* CdRh₂Se₄ in Fd3̄m: ML-r²SCAN and r²SCAN+rVV10 high-frequency dielectric constant 14